Surrogate-model predictions

| compound | symmetry | case | functional | remark | result |
|---|---|---|---|---|---|
| hexagonal GaN | - | nearest-neighbor pair of substitutional Hf on the Ga sublattice and C at a Ga site | ML-estimated HSE06 | shallow levels aren't counted | transition level for +1/0 relative to the VBM 3.02 eV |
| polar orthorhombic HfO2 | - | B on Hf's site next to Ti on Hf's site | ML-estimated HSE06 | shallow levels aren't counted | transition level above valence band (0/-1) 1.14 eV |
| rutile SnO2 | P42/mnm | Cu on Sn's site next to Zn on Sn's site | estimated HSE06 | shallow levels aren't counted | thermodynamic 0/-1 level above the valence band 0.94 eV |